compound & space group & method & formation enthalpy [eV atom⁻¹] \\
\hline
NaPdBr4 & P21/c, #14 & ML-r²SCAN+rVV10 & -0.80 \\
PbZn2F6 & Ccce, #68 & ML-r²SCAN+U & -2.59 \\
Te2LaS & R3m & ML-DFT (r2SCAN) & -1.34 \\
PdAl3 & I4/mmm & ML-DFT (r2SCAN) & -0.40 \\